Calculated results with some random noise added

When a F–C defect pair (Fᵢ–C(O)) in monoclinic HfO₂ is calculated with approximate HSE06 (remark: the host may rearrange around C_O–F_i(-1); C_O–F_i can rearrange into a lower defect), the transition level (1-/3-) above Ev is 3.8 eV. When F on C's site next to Ge on Si's site in 4H-SiC (P63mc) is calculated with approximate HSE06, the pairing energy ((F(C)-Ge(Si))[1-] from F(C)[1-] + Ge(Si)[0], positive = bound) is 0.93 eV.